Surrogate-model predictions

surrogate HSE06 hybrid DFT predicts that a pair made of a lithium interstitial defect and hydrogen incorporated on the germanium sublattice in zincblende Si0.5Ge0.5 (atomically ordered alloy) has a pair binding energy (> 0 is attractive) for neutral defects of 1.67 eV.

ML-estimated HSE06 hybrid DFT gives a pair made of a chromium interstitial defect and zinc incorporated on the gallium sublattice in wurtzite GaN a pair binding energy (> 0 is attractive) for Zn_Ga′ + Cr_i^••• ⇌ (Zn_Ga-Cr_i)^•• of 2.11 eV.

ML-predicted HSE06 hybrid DFT predicts that a pair made of lithium incorporated on the hafnium sublattice and aluminum incorporated on the zirconium sublattice in monoclinic ordered Hf0.5Zr0.5O2 [Pc] (atomically ordered alloy) has a pair binding energy (> 0 is attractive) for Fermi level in the middle of the gap of -0.13 eV.

ML-predicted HSE06 hybrid DFT predicts that a pair made of zirconium incorporated on the tungsten sublattice and zinc incorporated on the tungsten sublattice in 2H-WS2 has a pair binding energy (> 0 is attractive) for Zn_W^× + Zr_W′ ⇌ (Zn_W-Zr_W)′ of 0.7 eV.

surrogate HSE06 hybrid DFT gives a pair made of a potassium interstitial defect and a substitutional oxygen impurity in cubic diamond (C) a pair binding energy (> 0 is attractive) for O_C^× + K_i^• ⇌ (O_C-K_i)^• of 1.66 eV.

ML-estimated HSE06 hybrid DFT predicts that a pair made of a lithium interstitial defect and carbon incorporated on the aluminum sublattice in corundum (Al2O3) has a pair binding energy (> 0 is attractive) for neutral defects of 4.67 eV.

ML-HSE06 hybrid DFT predicts that P on N's site next to a vacancy of Al in wurtzite AlN [P63mc] has a pair binding energy (> 0 is attractive) for P_N^••• + V_Al^• ⇌ (P_N-V_Al)^•••• of 6.57 eV.

ML-predicted HSE06 hybrid DFT gives a pair made of oxygen incorporated on the silicon sublattice and molybdenum incorporated on the carbon sublattice in 4H-SiC a pair binding energy (> 0 is attractive) for Mo_C^× + O_Si^× ⇌ (Mo_C-O_Si)^× of 3.22 eV.

ML-HSE06 hybrid DFT gives a pair made of titanium incorporated on the gallium sublattice and tellurium incorporated on the oxygen sublattice in monoclinic Ga2O3 a pair binding energy (> 0 is attractive) for Fermi level at the host's own trapped hole's level of -0.94 eV.

ML-HSE06 hybrid DFT gives a pair made of a vanadium interstitial defect and a copper interstitial defect in Si-I a pair binding energy (> 0 is attractive) for Cu_i^• + vanadium_i^× ⇌ (Cu_i-vanadium_i)^• of 0.59 eV.

ML-predicted HSE06 hybrid DFT predicts that a pair made of a carbon interstitial defect and carbon incorporated on the calcium sublattice in cubic CaF2 [Fm-3m] has a pair binding energy (> 0 is attractive) for neutral defects of 4.24 eV.

ML-HSE06 hybrid DFT predicts that a pair made of a hydrogen interstitial defect and hafnium incorporated on the gallium sublattice in zincblende GaP has a pair binding energy (> 0 is attractive) for Hf_Ga^• + H_i^• ⇌ (Hf_Ga-H_i)^•• of -0.23 eV.